A fitted model's guesses for possibly hypothetical materials (not simulated directly)

With ML-DFT (r2SCAN), we obtain for grossite (Al4CaO7) a shear modulus of 54 GPa.

Calculations on Gd2C2BrCl (space group Cm) with ML-hybrid DFT (HSE06) yield an estimated band gap of 0.00 eV.